ML estimates for real and hypothetical materials (not first-principles results).

We ran ML-r2SCAN on NaCoH4 (Cmcm) and found that its hole effective mass mh* is 3.02 m₀.

We ran ML-r2SCAN on a (01-12)-oriented surface of CaAl₂ThO₆ (R32) and found that its VBM depth below vacuum is 5.50 eV.

When Ba₆Al₂Ga₁₉Pd₁₂ (Ima2) is calculated with ML-r2SCAN, the incompressibility is 73 GPa.

We ran ML-r2SCAN+rVV10 on amorphous H37Si48Cu15 at 2.582 g/cm³ (remark: a learned potential made the glass) and found that its modulus of elasticity is 128 GPa.

When O vacancy in Tl2SnTeO6 (P-31c) is calculated with ML-r2SCAN with HSE06 band edges (remark: further charges may be stable), the acceptor ionization energy (0/−) is 2.31 eV.

We ran ML-HSE06 on MFM-300(Sc) (C₁₆H₈O₁₀Sc₂) and found that its predicted band gap is 4.41 eV.

When H₁₂C₁₁Br₃N₁₁ (Ama2) is calculated with ML-r2SCAN and r2SCAN+rVV10, the high-frequency dielectric constant ε∞ is 3.02.

We ran ML-r2SCAN on Hf15Ti3Pb6O41 (P1) (remark: without LO-TO splitting) and found that its highest optical phonon frequency at Γ is 821 cm⁻¹.

We ran ML-HSE06 + SOC on InAs₁₋ₓSbₓ (x = 0.0625)/In₀.₂₅Al₀.₇₅As₀.₆₈₇₅Sb₀.₃₁₂₅, pseudomorphic on In₀.₇₅Al₀.₂₅As(001) (remark: this method failed a lab check) and found that its valence band offset of InAs₀.₉₃₇₅Sb₀.₀₆₂₅ with respect to In₀.₂₅Al₀.₇₅As₀.₆₈₇₅Sb₀.₃₁₂₅ is 0.17 eV.

We ran ML-r2SCAN with HSE06 band edges on WC on Si(111), with segregated Sc (remark: this method failed a lab check) and found that its n-type Schottky barrier is 0.32 eV.

When Na₂RuSbO₆ (R-3) is calculated with ML-TASK, the predicted band gap is 1.37 eV.

We ran ML-r2SCAN with HSE06 band edges on Si on As's site in Zn4O(AsO4)2 (P21/c) (in the growth that favours it most) (remark: further charges may be stable) and found that its defect formation energy E^f for a mid-gap Fermi level is 1.20 eV.

When a (01-12)-oriented surface of Rb₃Y₃PaSe₈ (R-3m) is calculated with ML-r2SCAN, the VBM depth below vacuum is 2.98 eV.

We ran ML-HSE06 on HfTeSe₄ (P2/m) and found that its predicted band gap is 1.12 eV.

We ran ML-RPBE on a (010)-oriented surface of YNiGa₃ (Cmmm) and found that its DFT-RPBE OH adsorption energy is -1.02 eV.

We ran ML-r2SCAN on BaInOF₃ (P2₁/c) and found that its predicted band gap is 3.48 eV.

We ran ML-r2SCAN+rVV10 on Ni(001)/Ta₃N₅(110) (remark: this method failed a lab check) and found that its work of interfacial separation per unit area is 2.42 J m-2.

When Ag4Zn7In4PTe16 (I-4) is calculated with ML-HSEsol, the formation energy is -0.35 eV atom⁻¹.

When SrSnO₃/SrHfₓTi₁₋ₓO₃ (x = 0.25), pseudomorphic on K₀.₅Na₀.₅TaO₃(001) is calculated with an ML model of a dielectric-dependent hybrid + SOC (remark: this method failed a lab check), the valence band offset of SrSnO₃ with respect to SrHf₀.₂₅Ti₀.₇₅O₃ is -0.79 eV.

When Pr2SnSi2Se8 (Cc) is calculated with ML-r2SCAN, the shear modulus of elasticity is 14.5 GPa.

When K₃Na₉Sb₄Se₁₆ (P-1) is calculated with ML-r2SCAN+rVV10, the isotope-pure κph at T = 300 K, averaged over directions (BTE, r2SCAN) is 0.33 W/m-K.

When GaAs₁₋ₓPₓ (x = 0.8125)/InₓGa₁₋ₓP (x = 0.375), pseudomorphic on InP(001) is calculated with ML-HSE06 + SOC (remark: this method failed a lab check), the valence band offset of GaAs₀.₁₈₇₅P₀.₈₁₂₅ with respect to In₀.₃₇₅Ga₀.₆₂₅P is 0.20 eV.

We ran ML-r2SCAN on Fe₅₇Cu₂₃Hf₂₀ glass (remark: a learned potential made the glass) and found that its mass density is 10.00 g cm⁻³.

When NiAl(110) (Pm-3m) on a LaCuOS(001) (P4/nmm) substrate is calculated with ML-r2SCAN+rVV10 with HSE06 band edges (remark: this method failed a lab check), the n-type Schottky barrier is 2.01 eV.

When the a-SiO₂/a-HfO₂ interface with B–U oxide interlayer (cation ratio 50:50) is calculated with ML-r2SCAN (remark: a learned potential made the glass; this method failed a lab check; the HfO2 is largely crystalline), the change in threshold voltage is -0.282 V.

We ran ML-HSE06 on B₁₄H₁₄Br₂N₂O₄Zn (C2/c) and found that its predicted band gap is 4.96 eV.

When Zn₂GaTe₃Pt₆ (P4/mmm) is calculated with ML-r2SCAN, the predicted band gap is 0.00 eV.

We ran an ML model of a dielectric-dependent hybrid + SOC on K0.5Ag0.5NbO3/LaScO3 on SmScO3(001) (remark: this method failed a lab check) and found that its conduction band offset of LaScO₃ with respect to K₀.₅Ag₀.₅NbO₃ is 3.13 eV.

When a (1-21)-oriented surface of Be₁₃Ag₂Sb₂Te₁₄S₄ (P-1) is calculated with ML-r2SCAN, the surface energy per unit area is 0.32 J m-2.

We ran ML-r2SCAN+rVV10 on bilayer Ta2PtS6 (remark: this method failed a lab check) and found that its separation work is 0.342 J m-2.

When a-AlNdO₃ on a GaN substrate is calculated with ML-r2SCAN with hybrid band edges (remark: a learned potential made the glass; this method failed a lab check; 4f levels left out), the electron injection barrier is 1.94 eV.

We ran ML-r2SCAN, quasi-harmonic to first order on C₁₀H₁₅N₅O₂ (P2₁/c) and found that its mean linear thermal expansion coefficient at 300 K from r2SCAN is 23.0 ppm/K.